a-Sb–Te (38 at.% Sb and 62 at.% Te) by ML-HSE06 (remark: a learned potential made the glass) => predicted E_g (without band tails) 1.18 eV
a-Ge–Si–Sb–Te–Se (19 at.% Ge, 13 at.% Si, 22 at.% Sb, 29 at.% Te and 17 at.% Se) by ML-HSE06 (remark: a learned potential made the glass) => predicted E_g (without band tails) 1.47 eV